Estimated by a model fitted to DFT

When interstitial He atoms, q = 0 in zinc-blende ZnTe is calculated with estimated r2SCAN, the activation energy for migration is 0.66 eV. We ran ML-HSE06 on As on O's site next to La on In's site in InGaZnO4 [P2/m] (an ordered alloy) (remark: shallow levels aren't counted) and found that its thermodynamic +1/0 level above the valence band is 1.92 eV. We ran surrogate r2SCAN on Ta migration by the interstitial mechanism in ZrO2 [P42/nmc] (tetragonal, charge +5) and found that its hopping barrier for long-range diffusion is 3.01 eV. When the Re_Sr-C_i complex in antiferrodistortive SrTiO3 is calculated with ML-estimated HSE06 (remark: shallow levels aren't counted), the E(+8/+7) − E_VBM is 0.86 eV. We ran ML-estimated HSE06 on a nearest-neighbor pair of a K_i interstitial and C replacing an O atom in monoclinic Ga2O3 (remark: shallow levels aren't counted) and found that its thermodynamic +1/-1 level above the valence band is 3.31 eV. When N replacing an O atom beside a B_Sc substitution in cubic Sc2O3 is calculated with ML-estimated HSE06, the neutral-state association energy is 0.75 eV. We ran surrogate HSE06 on a complex of a Cu_i interstitial and a nickel atom at an interstitial site in diamond cubic Si [Fd-3m] and found that its binding energy of the pair in charge state +1 is 0.12 eV. We ran ML-estimated HSE06 on the nearest-neighbour configuration of a single C atom replacing Se and Cd substituting for Zn in zinc-blende ZnSe [F-43m] (remark: shallow levels aren't counted) and found that its distance of the -1/-2 level below the conduction band is 1.22 eV. We ran ML-predicted HSE06 on Sc on Al's site next to interstitial Be in α-Al2O3 and found that its neutral-state association energy is 0.79 eV. We ran estimated HSE06 on the Co_i defect adjacent to one S atom in place of a host C atom in cubic diamond (C) (remark: shallow levels aren't counted) and found that its ε(+1/0) above the valence band maximum is 3.29 eV. When Cd substituting for Al and a single O vacancy side by side in rhombohedral perovskite LaAlO3 is calculated with estimated HSE06 (remark: shallow levels aren't counted), the E(+1/0) − E_VBM is 3.6 eV. We ran ML-HSE06 on an As atom occupying a P site next to a Mg atom occupying a Ga site in zinc-blende GaP (remark: shallow levels aren't counted) and found that its energy of the 0/-1 transition below the conduction band bottom is 2.11 eV.